Machine-learning estimates, not calculations

At the surrogate hybrid DFT (HSE06) level, a complex of a P dopant on a Si site and a Te dopant on an O site (PSi–TeO) in α-quartz silicon(IV) oxide [P3₂21, No. 154] shows a pair binding energy for (P_{Si}-Te_{O})⁻ formed from P_{Si}⁻ + Te_{O}⁰ (energy released on pairing) of 1.9 eV.
According to ML-predicted hybrid DFT (HSE06), a complex of a N dopant on an O site and a Be interstitial defect (N_{O}–Beᵢ) in m-hafnium(IV) oxide has a pair binding energy for (N_{O}-Beᵢ)⁷⁺ formed from N_{O}⁵⁺ + Beᵢ²⁺ (energy released on pairing) of -1.53 eV.
According to surrogate hybrid DFT (HSE06), a complex of a Hf dopant on a C site and an O interstitial defect (Hf_{C}–Oᵢ) in 4H-carborundum has a pair binding energy for (Hf_{C}-Oᵢ)³⁺ formed from Hf_{C}²⁺ + Oᵢ⁺ (energy released on pairing) of 1.52 eV.
At the estimated hybrid DFT (HSE06) level, a complex of a Ba dopant on a Zr site and a W dopant on a Zr site (BaZr–WZr) in monoclinic zirconium(IV) oxide shows a pair binding energy for (Ba_{Zr}-W_{Zr})⁻ formed from Ba_{Zr}²⁻ + W_{Zr}⁺ (energy released on pairing) of 0.7 eV.